Surrogate-model predictions

compound & space group & system & method & result \\
\hline
α-Al2O3 & - & nearest-neighbor pair of a Na_i interstitial and substitutional F on the O sublattice & ML-predicted HSE06 & binding energy with the Fermi level at the conduction band's bottom 1.4 eV \\
β-Ga2O3 & - & Ge at a Ga site paired with Re in place of one Ga atom & surrogate HSE06 & energy released by the reaction Ge_Ga(+1) + Re_Ga(0) → Ge_Ga–Re_Ga(+1) 0 eV \\
cubic BN & - & complex of substitutional Fe on the B sublattice and interstitial B & ML-estimated HSE06 & Fermi-level-dependent binding energy at the valence band's top 0.07 eV \\
bixbyite In2O3 & - & Hf at a site normally held by In paired with Si on the O sublattice at nearest-neighbour distance & ML-HSE06 & energy gain upon Hf_In(+1) + Si_O(-1) → Hf_In–Si_O(0) 0.34 eV \\
fluorite CeO2 & - & substitutional Ga on the Ce sublattice next to a V_O vacancy & ML-HSE06 & binding energy (positive if they attract) (Ga_Ce(-1) + v_O(0) → Ga_Ce–v_O(-1)) 0.97 eV \\
diamond cubic Si & Fd-3m & palladium substituting for silicon paired with an extra, interstitial cobalt atom & surrogate HSE06 & pair binding energy (Pd_Si(-1) + Co_i(0) → Pd_Si–Co_i(-1)) 1.17 eV \\
A-type La2O3 & - & C at a site normally held by La adjacent to one Ni atom in an interstitial position & ML-predicted HSE06 & binding energy when E_F lies at mid-gap 1.24 eV \\
zinc-blende ZnSe & F-43m & In-on-Zn substitution with a vacancy on the Zn sublattice as its nearest neighbour & ML-estimated HSE06 & neutral-state association energy 2.39 eV \\
SiGe, ordered as zinc blende (the real alloy is random) & - & B on Si's site next to Co on Ge's site & estimated HSE06 & energy gain upon B_Si(-1) + Co_Ge(0) → B_Si–Co_Ge(-1) 0.15 eV \\
β-Si3N4 & - & K on Si's site next to interstitial H & ML-estimated HSE06 & pair binding energy at total charge +1 1.57 eV \\
monoclinic HfO2 & - & Ba on Hf's site next to interstitial N & surrogate HSE06 & pair binding energy (Ba_Hf(0) + N_i(+3) → Ba_Hf–N_i(+3)) 1.14 eV \\
α-quartz SiO2 & - & Cd on Si's site next to interstitial H & ML-estimated HSE06 & binding energy (Fermi level at the valence band's top) 0.74 eV \\
wurtzite AlN & - & vacant N site next to a N vacancy & ML-predicted HSE06 & energy released by the reaction v_N(+2) + v_N(+2) → v_N–v_N(+4) -1.09 eV \\
3C-SiC & - & single Ba atom replacing Si next to the B_Si substitutional defect & ML-predicted HSE06 & reaction energy gain for B_Si(-1) + Ba_Si(+1) → B_Si–Ba_Si(0) 1.72 eV \\
Cu2O & Pn-3m & complex of the Zn-on-Cu substitution and C on the O sublattice at nearest-neighbour separation & ML-predicted HSE06 & binding energy (positive if they attract) (C_O(0) + Zn_Cu(+1) → C_O–Zn_Cu(+1)) 0.49 eV \\
zinc-blende ZnTe & - & Ga on Zn's site next to interstitial Li & estimated HSE06 & binding energy, neutral complex from neutral partners 0.95 eV \\
zinc-blende GaSb & F-43m & nearest-neighbor pair of substitutional Na on the Ga sublattice and Ga on the Sb site & ML-estimated HSE06 & neutral-state association energy 0.93 eV \\
wurtzite BeO & - & substitutional F on the O sublattice next to a Re_Be substitution & surrogate HSE06 & fixed-charge binding energy (q = -3) 2.4 eV \\
crystalline InGaZnO4, with Ga and Zn ordered in rows & - & nearest-neighbor pair of strontium replacing an indium atom and boron on the gallium site & surrogate HSE06 & fixed-charge binding energy (q = 0) 0.68 eV \\
argutite (GeO2) & - & Li on Ge's site next to Sc on Ge's site & ML-HSE06 & binding energy (positive if they attract) (Li_Ge(-2) + Sc_Ge(-1) → Li_Ge–Sc_Ge(-3)) -0.29 eV \\
rutile TiO2 & P42/mnm & P_Ti-Li_i pair & ML-predicted HSE06 & binding energy of the complex formed via P_Ti(+1) + Li_i(+1) → P_Ti–Li_i(+2) 0.21 eV \\
bulk 2H-MoS2 & - & Mg_Mo substitutional defect next to C at a site normally held by S & ML-estimated HSE06 & binding energy evaluated at the valence band's top 1.37 eV \\
diamond (C) & - & H_i interstitial beside substitutional Ga on the C sublattice & ML-estimated HSE06 & Fermi-level-dependent binding energy at mid-gap 1.38 eV \\
rhombohedral LaAlO3 & - & first-neighbour pair formed by an extra Be atom between lattice sites and substitutional Li on the La site & ML-HSE06 & binding energy, neutral complex from neutral partners 10.08 eV \\
HfZrO4 & Pc & Ga occupying one Zr site paired with the La_Zr substitutional defect at nearest-neighbour distance, an ordered alloy & surrogate HSE06 & neutral complex dissociation energy 1.09 eV \\
cubic Y2O3 & Ia-3 & N on O's site next to S on O's site & ML-predicted HSE06 & association energy for N_O(+1) + S_O(0) → N_O–S_O(+1) 1.71 eV \\
zinc-blende GaAs & F-43m & Zr on the Ga sublattice and the Sn-on-Ga substitution on neighbouring sites & surrogate HSE06 & binding energy with the Fermi level at mid-gap -0.27 eV \\
sinoite (Si2N2O) & - & 1NN complex of one Mo atom in place of a host Si atom with the O monovacancy & surrogate HSE06 & defect-pair binding energy for Mo_Si(-1) + v_O(0) → Mo_Si–v_O(-1) 1.83 eV \\
bulk 2H-WSe2 & - & Hf on W's site next to Nb on W's site & ML-estimated HSE06 & charge-conserving binding energy for Hf_W(0) + Nb_W(-1) + h⁺ → Hf_W–Nb_W(0) 0.1 eV \\
wurtzite ZnO & - & aluminum at a zinc site next to titanium in place of one zinc atom & surrogate HSE06 & binding energy at E_F = mid-gap -0.92 eV \\